Estimated by a model fitted to DFT

Compound & Theory & Work of separation [J/m²] \\
\hline
cubic PbF2(110)/monoclinic AlWO4(20-1) interface & ML-estimated r²SCAN+rVV10 & 0.37 \\